Rough figures, taken from calculations and perturbed at random

zinc blende gallium phosphide in F-43m, Mg–Si defect pair (MgGa–SiGa)
functional: approximate HSE06 hybrid DFT
association energy for EF at midgap (isolated defects minus complex): 0.4 eV

3C-SiC in F-43m, interstitial H next to interstitial H
functional: approximate HSE06 hybrid DFT
association energy for neutral defects (isolated defects minus complex): 2.37 eV

HZO in Pc, Al–F defect pair (AlZr–FO), an ordered alloy
functional: approximate HSE06 hybrid DFT
association energy for EF at midgap (isolated defects minus complex): 0.65 eV

2H-molybdenum disulfide, C–Cl defect pair (CS–ClS)
functional: approximate HSE06 hybrid DFT
association energy for EF at midgap (isolated defects minus complex): 0.87 eV

monoclinic hafnium oxide, N–Sc defect pair (NO–ScHf)
functional: approximate HSE06 hybrid DFT
remark: the host may rearrange around N_O(+3)
association energy for N_O^{•••} + Sc_Hf′ -> (N_O-Sc_Hf)^{••} (isolated defects minus complex): 1.47 eV

wurtzite gallium nitride, S–H defect pair (S_N–H_i)
functional: approximate HSE06 hybrid DFT
association energy for neutral defects (isolated defects minus complex): 1.68 eV

alpha-quartz silica in P3_221, Ge–P defect pair (GeSi–PSi)
functional: approximate HSE06 hybrid DFT
association energy for neutral defects (isolated defects minus complex): 0.6 eV

bixbyite In2O3 in Ia-3, Zr on In's site next to interstitial H
functional: approximate HSE06 hybrid DFT
association energy for Zr_In^{•} + H_i^{•} -> (Zr_In-H_i)^{••} (isolated defects minus complex): -0.18 eV

silicon-I, Ga–Li defect pair (Ga_Si–Li_i)
functional: approximate HSE06 hybrid DFT
association energy for neutral defects (isolated defects minus complex): 1.6 eV

cubic yttrium oxide, Zr–Zr defect pair (ZrY–ZrY)
functional: approximate HSE06 hybrid DFT
association energy for Fermi level at the host's own trapped hole's level (isolated defects minus complex): -0.22 eV

2H-aluminum nitride, S–Zn defect pair (SN–ZnAl)
functional: approximate HSE06 hybrid DFT
association energy for neutral defects (isolated defects minus complex): 5.06 eV

diamond-cubic Ge in Fd-3m, In on Ge's site next to N on Ge's site
functional: approximate HSE06 hybrid DFT
association energy for In_Ge′ + N_Ge^{•} -> (In_Ge-N_Ge)^{×} (isolated defects minus complex): 1.13 eV

magnesium oxide in Fm-3m, Li–Li defect pair (LiMg–LiMg)
functional: approximate HSE06 hybrid DFT
association energy for EF at midgap (isolated defects minus complex): -0.48 eV

alpha-quartz GeO2 in P3121, F on O's site next to N on O's site
functional: approximate HSE06 hybrid DFT
remark: F_O–N_O(0) has rearranged away from the named sites
association energy for neutral defects (isolated defects minus complex): 3.81 eV

alpha-Al2O3 in R-3c, F on O's site next to Zn on Al's site
functional: approximate HSE06 hybrid DFT
association energy for neutral defects (isolated defects minus complex): 7.93 eV

CuAu-I ordered InGaAs2 in P-4m2, Zn on Ga's site next to a vacancy of In, an ordered alloy
functional: approximate HSE06 hybrid DFT
remark: Zn_Ga–v_In(0) can rearrange into a lower defect; the host may rearrange around Zn_Ga–v_In(0); v_In can rearrange into a lower defect
association energy for Zn_Ga′ + V_In^{×} + h⁺ -> (Zn_Ga-V_In)^{×} (isolated defects minus complex): 1.13 eV